Ag₂ZnSnTe₄ (space group I4̄2m, #121) by ML-r2SCAN+rVV10 → shear modulus 14.5 GPa
PdPt₈Al₂ (space group C2/m, #12) by ML-r2SCAN meta-GGA → shear modulus 65 GPa